{"formula": "NaMgAlAs₂", "sg": "#12", "xc": "ML-r2SCAN+rVV10", "mh* [m0]": 0.83}
{"formula": "Sr₃GdAl₂V₂O₁₁", "sg": "#41", "xc": "ML-r2SCAN+U", "mh* [m0]": 3.9}